According to ML-r2SCAN+rVV10, Ru and H on each other's sites in Na4RuH6 (P4/mnc) (charge: 0) has a close anti-site pair energy of 3.4 eV.
According to ML-HSE06 with spin–orbit coupling, the Ge–Al0.3125Ga0.6875As0.5625Sb0.4375 heterointerface on a (001) GaAs0.75P0.25 substrate (remark: this method failed a lab check) has a VBO (Ge − Al0.3125Ga0.6875As0.5625Sb0.4375) of 0.2 eV.